These calculated values have been blurred a little, so none is exact

With approximate DFT-HSE06, we obtain for a substitutional C impurity at the O site paired with a substitutional Zr impurity at the Hf site (CO–ZrHf) in o-HfO2 (space group Pca21, orthorhombic) (remark: C_O–Zr_Hf(+6) has rearranged away from the named sites; the host may rearrange around C_O–Zr_Hf(+6); C_O–Zr_Hf(+6) may not be converged; the host may rearrange around C_O(+6); C_O(+6) may not be converged) a binding energy (positive if they attract) (C_O(+6) + Zr_Hf(0) → C_O–Zr_Hf(+6)) of -0.18 eV.

With approximate DFT-HSE06, we obtain for Sn on a lattice site paired with Fe in an interstitial position (Sn_{Si}–Fe_{i}) in diamond cubic Si (space group Fd-3m, cubic) a binding energy (positive if they attract) (Sn_Si(0) + Fe_i(+1) → Sn_Si–Fe_i(+1)) of 0.32 eV.